Machine-learning estimates, not calculations

At the estimated HSE06 level, a complex of a sodium atom occupying an aluminum site and tellurium substituting for nitrogen in wurtzite AlN shows a pair binding energy at total charge -1 of 1.74 eV.
At the estimated HSE06 level, the nearest-neighbour pair of the Sc_Si substitutional defect and one Al atom in place of a host Si atom in β-Si3N4 shows a pair binding energy for a Fermi level at the conduction band's bottom of -0.74 eV.